At the ML-r²SCAN+SOC level, ordered Te0.5Se0.375S0.125Au [Pmc21, #26] shows a spin-orbit-induced spin splitting in the conduction band of 15.6 meV. At the ML-r²SCAN+SOC level, TiZnLi2O4 [P2/m, #10] shows a spin-orbit-induced spin splitting in the conduction band of 0.0 meV. According to ML-r²SCAN+SOC, ordered Zr0.5Ti0.5VBiO6 [P-1, #2] has a spin-orbit-induced spin splitting in the conduction band of 0.0 meV. According to ML-r²SCAN+SOC, ZnP2 [Pna21, #33] has a spin-orbit-induced spin splitting in the conduction band of 0.1 meV. At the ML-r²SCAN+SOC level, Pd2HgRb2O6 [C2/m, #12] shows a spin-orbit-induced spin splitting in the conduction band of 0.0 meV. At the ML-r²SCAN+SOC level, ScSi6GeSbO14 [P42nm, #102] shows a spin-orbit-induced spin splitting in the conduction band of 0.0 meV. According to ML-r²SCAN+SOC, YRbF4 [P21/m, #11] has a spin-orbit-induced spin splitting in the conduction band of 0.0 meV. According to ML-r²SCAN+SOC, Rb2Mo7O22 [C2/c] has a spin-orbit-induced spin splitting in the conduction band of 0.0 meV. According to ML-r²SCAN+SOC, In2PdRb2O6 [C2/m, #12] has a spin-orbit-induced spin splitting in the conduction band of 0.0 meV. According to ML-r²SCAN+SOC, Sb6H6NLiO3S [P21/c, #14] has a spin-orbit-induced spin splitting in the conduction band of 0.0 meV. According to ML-r²SCAN+SOC, Cd2HgTe3 [Cc, #9] has a spin-orbit-induced spin splitting in the conduction band of 0.0 meV. According to ML-r²SCAN+SOC, Ge33H34BLiN2O6 [P1, #1] has a spin-orbit-induced spin splitting in the conduction band of 0.2 meV. At the ML-r²SCAN+SOC level, Lu6BaGe7O24 [P21/m, #11] shows a spin-orbit-induced spin splitting in the conduction band of 0.0 meV. At the ML-r²SCAN+SOC level, Sr7Ba6H26 [Immm, #71] shows a spin-orbit-induced spin splitting in the conduction band of 0.0 meV. According to ML-r²SCAN+SOC, UCs4S5 [I4/m, #87] has a spin-orbit-induced spin splitting in the conduction band of 0.0 meV. At the ML-r²SCAN+SOC level, Ba5As2OS [Cmc21, #36] shows a spin-orbit-induced spin splitting in the conduction band of 0.0 meV.